Neural-network predictions for real and hypothetical materials (not simulated directly)

We ran ML-r²SCAN+rVV10 with HSE06 band edges on Y(10-10)/single-layer WSSe (S side down) (remark: this method failed a lab check) and found that its electron barrier is 0.76 eV. When Pb(110)/single-layer SnS2 is calculated with ML-r²SCAN+rVV10 with HSE06 band edges (remark: this method failed a lab check), the electron barrier is 0.16 eV. We ran ML-r²SCAN+rVV10 with HSE06 band edges on Ru(10-10)/single-layer WSSe (Se side down) (remark: this method failed a lab check) and found that its electron barrier is 1.00 eV. We ran ML-r²SCAN+rVV10 with HSE06 band edges on Ti2CCl2/single-layer WS2 (remark: this method failed a lab check) and found that its electron barrier is 0.94 eV. When monolayer ZrSe2 on 1T-TaSe2 is calculated with ML-r²SCAN+rVV10 with HSE06 band edges (remark: this method failed a lab check), the electron barrier is 0.26 eV. We ran ML-r²SCAN+rVV10 with HSE06 band edges on Cd(10-10)/single-layer BiOCl (remark: this method failed a lab check) and found that its electron barrier is -0.29 eV. We ran ML-r²SCAN+rVV10 with HSE06 band edges on CoSi2(111)/single-layer ZrS2 (remark: this method failed a lab check) and found that its electron barrier is 0.40 eV. We ran ML-r²SCAN+rVV10 with HSE06 band edges on PdTe2/single-layer PdSe2 (remark: this method failed a lab check) and found that its electron barrier is 1.00 eV.